Properties predicted by machine learning (not calculations):

When the La_Ba defect in orthorhombic Ba2Sb2Zn (Ibam) (at the allowed chemical potentials that minimize its formation energy) is calculated with ML-r²SCAN+rVV10 with HSE06 band edges (remark: further charges may be stable), the formation energy (charge 0, Fermi level at VBM) is 0.75 eV. We ran ML-r²SCAN with HSE06 band edges on Se on As's site in HgAs2 (P41212) (in the growth that favours it most) (remark: further charges may be stable) and found that its formation energy (charge 0, Fermi level at VBM) is 1.00 eV. We ran ML-r²SCAN with HSE06 band edges on Al on Si's site in Cu2ZnSiS4 (Pc) (in the growth that favours it most) (remark: further charges may be stable) and found that its formation energy (charge 0, Fermi level at VBM) is 1.12 eV. We ran ML-r²SCAN with HSE06 band edges on the Au_O defect in monoclinic calcium pyrotantalate (C2/m) (at the allowed chemical potentials that minimize its formation energy) (remark: further charges may be stable) and found that its formation energy (charge 0, Fermi level at VBM) is 2.79 eV. We ran ML-r²SCAN with HSE06 band edges on the Co_Be defect in tetragonal Ag2BeSe4Si (I-4) (at the allowed chemical potentials that minimize its formation energy) (remark: further charges may be stable) and found that its formation energy (charge 0, Fermi level at VBM) is 0.06 eV. We ran ML-r²SCAN with HSE06 band edges on the S_Se defect in monoclinic Na2SSe2Zr (C2/m) (at the allowed chemical potentials that minimize its formation energy) (remark: further charges may be stable) and found that its formation energy (charge 0, Fermi level at VBM) is 0.04 eV. When Li on Zn's site in ZnO (P63mc) (in the growth that favours it most) is calculated with ML-r²SCAN with HSE06 band edges (remark: further charges may be stable), the formation energy (charge 0, Fermi level at VBM) is 1.72 eV. When Rb on S's site in Rb2ThS3 (C2/m) (in the growth that favours it most) is calculated with ML-r²SCAN+rVV10 with HSE06 band edges (remark: further charges may be stable), the formation energy (charge 0, Fermi level at VBM) is 2.59 eV. We ran ML-r²SCAN+rVV10 with HSE06 band edges on Pm on Ir's site in Ta4Ir5Sb5 (P2) (in the growth that favours it most) (remark: further charges may be stable) and found that its formation energy (charge 0, Fermi level at VBM) is 4.37 eV. We ran ML-r²SCAN with HSE06 band edges on N on O's site in Ca3SiO (Imma) (in the growth that favours it most) (remark: further charges may be stable) and found that its formation energy (charge 0, Fermi level at VBM) is 0.25 eV. We ran ML-r²SCAN with HSE06 band edges on the N_O defect in tetragonal dicalcium silicate (I4/mmm) (at the allowed chemical potentials that minimize its formation energy) (remark: further charges may be stable) and found that its formation energy (charge 0, Fermi level at VBM) is 1.94 eV. When the Co_Sc defect in orthorhombic scandium niobate (Pnc2) (at the allowed chemical potentials that minimize its formation energy) is calculated with ML-r²SCAN with HSE06 band edges (remark: further charges may be stable), the formation energy (charge 0, Fermi level at VBM) is 0.80 eV. We ran ML-r²SCAN with HSE06 band edges on the H_i defect in monoclinic CdMgO2 (Cm) (at the allowed chemical potentials that minimize its formation energy) (remark: further charges may be stable) and found that its formation energy (charge 0, Fermi level at VBM) is 0.99 eV. When the Pd_Mg defect in orthorhombic Ba2BiMgSb (Cmc2_1) (at the allowed chemical potentials that minimize its formation energy) is calculated with ML-r²SCAN+rVV10 with HSE06 band edges (remark: further charges may be stable), the formation energy (charge 0, Fermi level at VBM) is 1.70 eV. When the N_O defect in rhombohedral silicon oxide phosphate (R-3) (at the allowed chemical potentials that minimize its formation energy) is calculated with ML-r²SCAN with HSE06 band edges (remark: further charges may be stable), the formation energy (charge 0, Fermi level at VBM) is 2.54 eV. When the Li_Zn defect in rhombohedral SSe4Zn5 (R3m) (at the allowed chemical potentials that minimize its formation energy) is calculated with ML-r²SCAN with HSE06 band edges (remark: further charges may be stable), the formation energy (charge 0, Fermi level at VBM) is 0.91 eV. We ran ML-r²SCAN+rVV10 with HSE06 band edges on the V_Li defect in tetragonal Be2GaLiTe4 (I-42m) (at the allowed chemical potentials that minimize its formation energy) (remark: further charges may be stable) and found that its formation energy (charge 0, Fermi level at VBM) is 1.00 eV. We ran ML-r²SCAN with HSE06 band edges on the Al_Ca defect in monoclinic AlCa3Sb4Sc (P2_1) (at the allowed chemical potentials that minimize its formation energy) (remark: further charges may be stable) and found that its formation energy (charge 0, Fermi level at VBM) is 1.51 eV. When O on P's site in Ba2CaAl2P4 (C2/m) (in the growth that favours it most) is calculated with ML-r²SCAN+rVV10 with HSE06 band edges (remark: further charges may be stable), the formation energy (charge 0, Fermi level at VBM) is 1.26 eV. We ran ML-r²SCAN+rVV10 with HSE06 band edges on In on Mg's site in MgCd4S5 (R3m) (in the growth that favours it most) (remark: further charges may be stable) and found that its formation energy (charge 0, Fermi level at VBM) is 0.56 eV. We ran ML-r²SCAN+rVV10 with HSE06 band edges on Pm on Cd's site in Cu2CdGeTeSe3 (Cm) (in the growth that favours it most) (remark: further charges may be stable) and found that its formation energy (charge 0, Fermi level at VBM) is 1.85 eV. When La on P's site in Be3Ge3P8 (C2) (in the growth that favours it most) is calculated with ML-r²SCAN with HSE06 band edges (remark: further charges may be stable), the formation energy (charge 0, Fermi level at VBM) is 3.70 eV. When the Sb_O defect in tetragonal Ag2La2O2SeTe (P4mm) (at the allowed chemical potentials that minimize its formation energy) is calculated with ML-r²SCAN with HSE06 band edges (remark: further charges may be stable), the formation energy (charge 0, Fermi level at VBM) is 4.05 eV. When the P_Sb defect in orthorhombic BePSbSi (I2_12_12_1) (at the allowed chemical potentials that minimize its formation energy) is calculated with ML-r²SCAN with HSE06 band edges (remark: further charges may be stable), the formation energy (charge 0, Fermi level at VBM) is 0.05 eV. When the N_As defect in monoclinic As3Sr2Zn2 (C2/m) (at the allowed chemical potentials that minimize its formation energy) is calculated with ML-r²SCAN with HSE06 band edges (remark: further charges may be stable), the formation energy (charge 0, Fermi level at VBM) is 2.27 eV. When the Er_Hf defect in monoclinic Hf3N2O3 (Cm) (at the allowed chemical potentials that minimize its formation energy) is calculated with ML-r²SCAN with HSE06 band edges (remark: further charges may be stable), the formation energy (charge 0, Fermi level at VBM) is 2.59 eV. We ran ML-r²SCAN+rVV10 with HSE06 band edges on N on Se's site in Hg3Se2Cl2 (I213) (in the growth that favours it most) (remark: further charges may be stable) and found that its formation energy (charge 0, Fermi level at VBM) is 3.90 eV. We ran ML-r²SCAN+rVV10 with HSE06 band edges on the Se_i defect in trigonal Ba2CaSe3 (P-3m1) (at the allowed chemical potentials that minimize its formation energy) (remark: further charges may be stable) and found that its formation energy (charge 0, Fermi level at VBM) is 1.27 eV. When the Mn_Ag defect in monoclinic Ag2Al2SSe3 (C2) (at the allowed chemical potentials that minimize its formation energy) is calculated with ML-r²SCAN with HSE06 band edges (remark: further charges may be stable), the formation energy (charge 0, Fermi level at VBM) is 1.20 eV. When vanadium incorporated on the Na sublattice in cubic sodium selenide (Fm-3m) (at the allowed chemical potentials that minimize its formation energy) is calculated with ML-r²SCAN+rVV10 with HSE06 band edges (remark: further charges may be stable), the formation energy (charge 0, Fermi level at VBM) is 2.05 eV. When the Ge_Sb defect in half-Heusler PtSbTb (at the allowed chemical potentials that minimize its formation energy) is calculated with ML-r²SCAN with HSE06 band edges (remark: further charges may be stable), the formation energy (charge 0, Fermi level at VBM) is 0.52 eV. When the Nb_W defect in orthorhombic PdRb2S4W (Fddd) (at the allowed chemical potentials that minimize its formation energy) is calculated with ML-r²SCAN+rVV10 with HSE06 band edges (remark: further charges may be stable), the formation energy (charge 0, Fermi level at VBM) is 0.77 eV.